Estimates, from a fitted model

Table. ML-estimated formation enthalpy [eV/atom].
HfAl2.28Zn0.72 is -0.43
BaSiH₆ is -0.26
Nb₃.₉Ge₀.₁ is -0.06
H4ReSe4V is -0.33
Hg₃Ni₁₀Sc₂Pr₆ is -0.38
Ce₂As is -1.1
Ge₀.₂₇Bi₁.₆₆₃₂Ga₀.₀₁₆₈S₃.₀₅ is -0.35
SiH4 is 0.03
CdSb2Te4 is -0.22
Ga₂Sr₃N₄ is -0.8
EuO₂ [C2/c] is -2.9
Eu₆I₇ is -1.6
tin tetrachloride is -1.1
Y0.96Sc0.04H1.92 is -0.78
InGe₂ is 0.05
CsHgN [F-43m] is 0.05
PtAg₂O₃ [P2₁2₁2₁] is -0.40
IrIn is -0.20
silicon mononitride is -1.2
KC3 is 0.11
Pt4Er3 is -1.2
NaIO₂ is -1.0
Ba₄.₅₄Cu₀.₄₆Nb₃TaO₁₅ is -3.2
TbSe₃ [Cmcm] is -1.3
Al₂MgCeC₃ is -0.40
Pb₂W₃KCl₁₈I₅ is -0.9
Na₂SeS₄ is -0.61
NiMg₃Y is -0.23
Cr0.96Pd0.04Cl3 is -1.4
ErBrO is -3.3
SbN₂H is 0.24
AsH₄As₃ [Pmna] is 0.14